Task: estimate the ML-r2SCAN+rVV10 result for ordered YSe0.75S0.25 (space group I4/mmm, #139).
Answer: T_D derived from the average phonon frequency 288 K

Q: What does ML-r2SCAN+U give for TlFe(SeO4)2 (space group C2/m, #12)?
A: The T_D derived from the average phonon frequency is 710 K.

Q: What does ML-r²SCAN give for Rb2AsO3F (space group Pnma, #62)?
A: The T_D derived from the average phonon frequency is 537 K.

Q: What does ML-r²SCAN give for Sc10CoBAu6 (space group R3m, #160)?
A: The T_D derived from the average phonon frequency is 303 K.

Task: estimate the ML-r²SCAN result for K3U4O12 (space group Im-3m, #229).
Answer: T_D derived from the average phonon frequency 502 K

Q: What does ML-r²SCAN give for Cu2CdSiS4 (space group I-42m, #121)?
A: The T_D derived from the average phonon frequency is 432 K.

Task: estimate the ML-r2SCAN+rVV10 result for NaLi2As (space group Pnma).
Answer: T_D derived from the average phonon frequency 440 K

Task: estimate the ML-r²SCAN result for YCrS3 (space group R-3, #148).
Answer: T_D derived from the average phonon frequency 415 K

Task: estimate the ML-r²SCAN result for NaBH4 (space group Cmcm, #63).
Answer: T_D derived from the average phonon frequency 1895 K

Q: What does ML-r²SCAN give for Cu2MnHfS4 (space group P21/m, #11)?
A: The T_D derived from the average phonon frequency is 363 K.

Q: What does ML-r²SCAN give for KLaO2 (space group R-3m, #166)?
A: The T_D derived from the average phonon frequency is 414 K.

Task: estimate the ML-r²SCAN result for Cu2ZnSnOS3 (space group P1, #1).
Answer: T_D derived from the average phonon frequency 415 K

Q: What does ML-r²SCAN give for HoSe (space group Fm-3m)?
A: The T_D derived from the average phonon frequency is 233 K.

Q: What does ML-r²SCAN give for Ga2Bi2Se3O3 (space group P-1, #2)?
A: The T_D derived from the average phonon frequency is 414 K.

Task: estimate the ML-r²SCAN result for Ge2(CN2)Cl2 (space group C2/m).
Answer: T_D derived from the average phonon frequency 718 K

Q: What does ML-r2SCAN+U give for ThVO4 (space group I-4)?
A: The T_D derived from the average phonon frequency is 674 K.

Q: What does ML-r2SCAN+rVV10 give for Nd4S3F6 (space group C2/c, #15)?
A: The T_D derived from the average phonon frequency is 425 K.

Task: estimate the ML-r2SCAN+U result for MgFeAs4O12 (space group C2, #5).
Answer: T_D derived from the average phonon frequency 799 K

Q: What does ML-r²SCAN give for Sr6MoSeO12 (space group Amm2, #38)?
A: The T_D derived from the average phonon frequency is 596 K.

Task: estimate the ML-r2SCAN+rVV10 result for KNdS4 (space group P4/nbm, #125).
Answer: T_D derived from the average phonon frequency 375 K

Q: What does ML-r²SCAN give for YIr2Sn (space group P63/mmc, #194)?
A: The T_D derived from the average phonon frequency is 244 K.

Q: What does ML-r²SCAN give for Ca2Cu2MnS5 (space group C2/m, #12)?
A: The T_D derived from the average phonon frequency is 350 K.

Q: What does ML-r2SCAN+U give for NiMoPb2Se2O9 (space group P1, #1)?
A: The T_D derived from the average phonon frequency is 610 K.